About these data: all values are estimated by a machine-learned model of the named method and are neither calculated nor measured. Some random noise has been added.

According to ML-r2SCAN, the interfacial work of separation (both surfaces relaxed, impurity retained by the one that binds it more strongly) for the Ag(111)-on-HfSi(111) (FeB structure) interface carrying 4.1e14 atoms/cm² of C (remark: not checked against measurements) equals about 1.61 J/m².
[ML-r2SCAN] The interfacial work of separation (both surfaces relaxed, impurity retained by the one that binds it more strongly) for Cd(0001) deposited over Ti at a coverage of 1/3 ML on lithium niobate-type LiNbO3(11-20) (remark: not checked against measurements) is 0.62 J/m2.
The ML-HSE06 number for the binding energy (energy released when two neutral defects form a neutral pair) of a single Ni atom replacing Al adjacent to a single H atom replacing As in AlAs is 1.0 eV.
For reference, the ML-HSE06 pair binding energy (neutral charge states, negative if unbound) for a defect pair in zinc-blende GaP with Si on the Ga sublattice next to a single Ga vacancy is about 2.05 eV.
The ML-HSE06 neutral-pair binding energy (positive when the pair is more stable than its separate neutral parts) for Au substituting for B paired with one Fe atom in an interstitial position at nearest-neighbour distance in BAs is 2.1 eV.
The ML-HSE06 result for the defect-defect binding energy of the nearest-neighbour pair of one Bi atom in place of a host Si atom and the N_Si substitutional defect in SiGe (remark: all defects neutral) is 0.9 eV.
The ML-r2SCAN+rVV10 data give the work of separation for a film of TiN(001) on TiB(210) (FeB structure) with an amount of Al equivalent to 0.56 ML at the interface (remark: this method has passed no lab check, and failed one on pairs that react) as 1.5 J/m².
Checked the ML-HSE06 defect-pair binding energy for an added Ru atom on top of the layer in the first coordination shell of Zn on the W sublattice in monolayer WS2 (remark: all defects neutral) and got 4.4 eV.
For a system consisting of one S atom in an interstitial position immediately neighbouring a single Br atom replacing As in zinc-blende BAs, the ML-HSE06 neutral-state binding energy is about 2.4 eV.
